A fitted model's guesses for materials that may not exist.

ClGeN (space group Pca21) by ML-r2SCAN => cohesive energy Ec 3.74 eV per atom
TiNb2PtN (space group P4/mmm) by ML-r2SCAN => cohesive energy Ec 6.61 eV per atom
N₂PtTi₃ (space group P6₃/mmc, No. 194) by ML-r2SCAN => cohesive energy Ec 6.46 eV per atom
Mg3ZnIn12 (space group P4/mmm) by ML-r2SCAN => cohesive energy Ec 2.24 eV per atom
BiMg₁₄Zr (space group Amm2, No. 38) by ML-r2SCAN => cohesive energy Ec 1.96 eV per atom
N₃ReZn (space group Cmme, No. 67) by ML-r2SCAN => cohesive energy Ec 4.63 eV per atom
Ni₁₆S₂Zn (space group P-62m, No. 189) by ML-r2SCAN => cohesive energy Ec 4.34 eV per atom
PGeN (space group R-3m) by ML-r2SCAN => cohesive energy Ec 3.96 eV per atom
BiCsMo₆O₂₆Pr₃Tl₃ (space group P2, No. 3) by ML-r2SCAN => cohesive energy Ec 5.59 eV per atom
Mg6BeSb (space group Amm2) by ML-r2SCAN => cohesive energy Ec 2.09 eV per atom
B₃Rh₂Sr (space group I4/mmm, No. 139) by ML-r2SCAN => cohesive energy Ec 5.54 eV per atom
Nb₂SbSi₂Te (space group P2₁/m, No. 11) by ML-r2SCAN => cohesive energy Ec 4.93 eV per atom
GdSc3O6 (space group P2/c) by ML-r2SCAN => cohesive energy Ec 7.12 eV per atom
AsHfNi₅ (space group R3, No. 146) by ML-r2SCAN => cohesive energy Ec 5.01 eV per atom
Ni4PtAl2Ge (space group I4/mmm) by ML-r2SCAN => cohesive energy Ec 4.90 eV per atom
O₂Sr₉Tl₃ (space group C2/m, No. 12) by ML-r2SCAN => cohesive energy Ec 3.11 eV per atom